Values estimated by a neural network for materials that may not exist (not first-principles results):

When the Ta(110)/AlN(0001)A interface is calculated with ML-r2SCAN+rVV10 (remark: this method failed a lab check), the work of separation per unit area is 4.08 J/m².